These calculated values have been blurred a little, so none is exact

approximate HSE06 gives diffusing La interstitials in charge state +3 in zinc-blende BAs (remark: r2SCAN's barrier changed by -0.31 eV from the smaller supercell to the larger, so it may not be converged in the cell's size; The final single points moved r2SCAN's barrier by +0.19 eV, so it depends on the k-points, or on which electronic state a run finds) a migration barrier (in all three dimensions) of 2.87 eV. approximate HSE06 predicts that interstitial Hf diffusion in TiO2 (P42/mnm) (rutile, charge +4) (remark: In r2SCAN a form with the displaced host atom further from the guest, or the host further rearranged, lies up to 0.6 eV below the lowest compact form) has a diffusion barrier (along [0 0 1]) of 1.35 eV. approximate HSE06 predicts that the -4 state of Si_Zr bound to a nearest-neighbour Zr vacancy in ZrO2 (P21/c) (monoclinic) has a migration energy (within the (0 1 -1) plane) of 4.89 eV. approximate r2SCAN gives Fe atom at an interstitial site, q = +3 in Al2O3 (R-3c) (corundum, unpaired electrons: 1) (remark: 1 of the search's elastic bands or relaxations gave no result, which could hide a lower path; If the spin changes on the way, to 3 unpaired electrons, the barrier in r2SCAN in the smaller cell could be as low as 3.35 eV; If the spin changes on the way, to 5 unpaired electrons, the barrier in r2SCAN could be as low as 2.87 eV; In HSE06 the form with 5 unpaired electrons is 0.38 eV lower, and its own barrier is 2.80 eV) a rate-limiting migration barrier (along [0 0 1]) of 3.64 eV. approximate r2SCAN gives W interstitial [+4] in In2O3 (bixbyite) (remark: In r2SCAN a form with the displaced host atom further from the guest, or the host further rearranged, lies up to 1.2 eV below the lowest compact form; If the spin changes on the way, to 2 unpaired electrons, the barrier in r2SCAN could be as low as 1.58 eV; If the spin changes on the way, to 2 unpaired electrons, the barrier in HSE06 could be as low as 1.50 eV) a migration barrier (in all three dimensions) of 2.15 eV. approximate r2SCAN predicts that N on the O site paired with a O vacancy in the -1 charge state in bixbyite Sc2O3 has an energy barrier for diffusion (excluding formation) (in all three dimensions) of 2.83 eV. approximate r2SCAN gives the interstitial Li atom, q = +1 in La2O3 (P-3m1) (hexagonal) (remark: The lowest form's or the saddle's largest moves, in the smaller cell and then in HSE06, add up to over 0.8 Å, so HSE06's value is less sure) a migration energy (within the (0 0 1) plane) of 0.08 eV. approximate HSE06 predicts that the 0 state of S_i in 3C-SiC (remark: r2SCAN's barrier changed by +0.32 eV from the smaller supercell to the larger, so it may not be converged in the cell's size) has a migration enthalpy (in all three dimensions) of 1.38 eV. approximate r2SCAN gives diffusing Ni interstitials [+1] in InP (F-43m) (zinc-blende, unpaired electrons: 1) a migration barrier (in all three dimensions) of 0.76 eV. approximate r2SCAN gives vacancy-assisted Mn on Ta sites (with V_Ta) in TaN (P-6m2) (WC-type) a rate-limiting migration barrier (within the (0 0 1) plane) of 3 eV. approximate r2SCAN predicts that Mo migration by the interstitial mechanism in HfO2 (Pca21) (polar orthorhombic, charge +2) (remark: If the spin changes on the way, to 2 unpaired electrons, the barrier in r2SCAN could be as low as 2.79 eV; If the spin changes on the way, to 2 unpaired electrons, the barrier in HSE06 could be as low as 2.98 eV) has a migration barrier (along [1 0 0]) of 3.31 eV. approximate HSE06 predicts that P atom at an interstitial site in the +1 charge state in β-Si3N4 has a migration energy (along [0 0 1]) of 0.35 eV. approximate DFT (r2SCAN) predicts that interstitial vanadium diffusion in zinc blende aluminum arsenide (doubly positive, unpaired electrons: 3) has a 3D migration barrier of 1.59 eV.